Within ML-r2SCAN+rVV10 and r2SCAN, C2H6ClN3OS (P2_1/c, monoclinic) is found to have a C12 of 13 GPa.

Rh5Ga4Ge (P4/mmm) was studied in ML-r2SCAN meta-GGA, where its C12 equals 154 GPa.

UPTl (C2/m, monoclinic) was studied in ML-r2SCAN+rVV10, where its C12 equals 34 GPa.

Y6CS5 (C2/m, monoclinic) was studied in ML-r2SCAN meta-GGA, where its C12 equals 52 GPa.

In2ZrAg3 (P31m) was studied in ML-r2SCAN meta-GGA, where its C12 equals 75 GPa.

Within ML-r2SCAN meta-GGA, LaUMn2Ge3 (I4/mmm, tetragonal) is found to have a C12 of 41 GPa.

Li3OsO4 (P4_2mc, tetragonal) was studied in ML-r2SCAN meta-GGA, where its C12 equals 59 GPa.

P7H8N2O2 (P-1, triclinic) was studied in ML-r2SCAN+rVV10, where its C12 equals 8 GPa.

Within ML-r2SCAN meta-GGA, palladium disulfide (PdS2) (Pa-3, cubic) is found to have a C12 of 87 GPa.

Within ML-r2SCAN meta-GGA, Fe7Sn (Im-3m, cubic) is found to have a C12 of 132 GPa.

Ni5RhSc2 (Immm, orthorhombic) was studied in ML-r2SCAN meta-GGA, where its C12 equals 134 GPa.

Within ML-r2SCAN meta-GGA, AsPd6Pt2 (Amm2) is found to have a C12 of 169 GPa.

Within ML-r2SCAN+rVV10, RbTlSb2Te4 (R3m, rhombohedral) is found to have a C12 of 20 GPa.

Zn2In2Hg4S (P-3m1) was studied in ML-r2SCAN meta-GGA, where its C12 equals 38 GPa.

Sc12Ni6Al (Im-3, cubic) was studied in ML-r2SCAN meta-GGA, where its C12 equals 57 GPa.

BaTa3Pt5Se14 (R-3m) was studied in ML-r2SCAN meta-GGA, where its C12 equals 34 GPa.

Within ML-r2SCAN+rVV10, barium hydroxychloride (Ba(OH)Cl) (P6_3mc, hexagonal) is found to have a C12 of 29 GPa.

Sc4Ru2RhZn (R-3m, rhombohedral) was studied in ML-r2SCAN meta-GGA, where its C12 equals 100 GPa.

Within ML-r2SCAN meta-GGA, IrAsO4 (I4_1md, tetragonal) is found to have a C12 of 33 GPa.

Within ML-r2SCAN meta-GGA, CdZnS2 (Pmc21) is found to have a C12 of 52 GPa.

Within ML-r2SCAN+rVV10, Pu3Ni3As4 (I-43d) is found to have a C12 of 64 GPa.

Within ML-r2SCAN+rVV10, BaLaPt2Sb2 (P-3m1, trigonal) is found to have a C12 of 88 GPa.

Sc2PtH2 (I4/mmm, tetragonal) was studied in ML-r2SCAN meta-GGA, where its C12 equals 81 GPa.

Within ML-r2SCAN meta-GGA, RbSiTe2 (Fmm2, orthorhombic) is found to have a C12 of 7 GPa.